formula; theory; remark; formation energy [eV per atom]
non-crystalline Si–Sb–Te–Se (40 at.% Si, 10 at.% Sb, 43 at.% Te and 7 at.% Se); ML-r²SCAN+D3; a learned potential made the glass; 0.00